Values estimated by a neural network for materials that may not exist

AgCd2InSe4 (I-42m), Sr on Ag's site, in the growth that favours it most | ML-r2SCAN+rVV10 with HSE06 band edges (remark: further charges may be stable) | formation energy for EF in the middle of the band gap 1.05 eV
orthorhombic CaYCuTeSe2 (Cmcm), Mg on the Cu site (MgCu), at the chemical potential limit most favorable to the defect | ML-r2SCAN+rVV10 with HSE06 band edges (remark: further charges may be stable) | formation energy for EF in the middle of the band gap 1.14 eV
orthorhombic Ag3Bi18SbS30 (Cmc2_1), Mg on the Bi site (MgBi), at the chemical potential limit most favorable to the defect | ML-r2SCAN+rVV10 with HSE06 band edges (remark: further charges may be stable) | formation energy for EF in the middle of the band gap 0.55 eV
hexagonal MgCN2 (P6_3/mmc), Li on the Mg site (LiMg), at the chemical potential limit most favorable to the defect | ML-r2SCAN with HSE06 band edges (remark: further charges may be stable) | formation energy for EF in the middle of the band gap 0.92 eV
rhombohedral K4ZnAs2 (R-3m), O on the As site (OAs), at the chemical potential limit most favorable to the defect | ML-r2SCAN+rVV10 with HSE06 band edges (remark: further charges may be stable) | formation energy for EF in the middle of the band gap 0.78 eV
tetragonal AgInSe2 (I-42d), N on the Se site (NSe), at the chemical potential limit most favorable to the defect | ML-r2SCAN+rVV10 with HSE06 band edges (remark: further charges may be stable) | formation energy for EF in the middle of the band gap 3.42 eV
LiAlSe2 (P-4m2), Li vacancy, in the growth that favours it most | ML-r2SCAN with HSE06 band edges (remark: further charges may be stable) | formation energy for EF in the middle of the band gap 0.27 eV
orthorhombic SrIn2Se4 (Fddd), La on the Sr site (LaSr), at the chemical potential limit most favorable to the defect | ML-r2SCAN+rVV10 with HSE06 band edges (remark: further charges may be stable) | formation energy for EF in the middle of the band gap -0.18 eV
rhombohedral ordered In0.5Al0.5Sb (R3m), Sb self-interstitial (Sb(i)), at the chemical potential limit most favorable to the defect | ML-r2SCAN+rVV10 with HSE06 band edges (remark: further charges may be stable) | formation energy for EF in the middle of the band gap 2.83 eV
Se2O3F2 (P-1), interstitial H, in the growth that favours it most | ML-r2SCAN+rVV10 with HSE06 band edges (remark: further charges may be stable) | formation energy for EF in the middle of the band gap 0.81 eV
monoclinic Sr3Al2As4 (C2/c), Tm on the Sr site (TmSr), at the chemical potential limit most favorable to the defect | ML-r2SCAN+rVV10 with HSE06 band edges (remark: further charges may be stable) | formation energy for EF in the middle of the band gap 0.92 eV
orthorhombic SnO2 (Pbcn), H interstitial (H(i)), at the chemical potential limit most favorable to the defect | ML-r2SCAN with HSE06 band edges (remark: further charges may be stable) | formation energy for EF in the middle of the band gap -0.76 eV
orthorhombic CaIn2S4 (Cccm), Yb on the Ca site (YbCa), at the chemical potential limit most favorable to the defect | ML-r2SCAN with HSE06 band edges (remark: further charges may be stable) | formation energy for EF in the middle of the band gap 0.13 eV
orthorhombic LaRhO3 (Pnma), La monovacancy (VLa), at the chemical potential limit most favorable to the defect | ML-r2SCAN with HSE06 band edges (remark: further charges may be stable) | formation energy for EF in the middle of the band gap 2.04 eV
tetragonal CdBeS2 (I-42d), F on the S site (FS) | an ML model of the study of a defect (r2SCAN+rVV10, against HSE06's band edges, with one trapped carrier's self-interaction removed) (remark: further charges may be stable) | ΔEf of the defect at midgap under optimal growth conditions for its formation 1.38 eV
orthorhombic Cs3NaCu2Te2O (Cmcm), Cr on the Cu site (CrCu) | an ML model of the study of a defect (r2SCAN, against HSE06's band edges) (remark: further charges may be stable) | ΔEf of the defect at midgap under optimal growth conditions for its formation 2.94 eV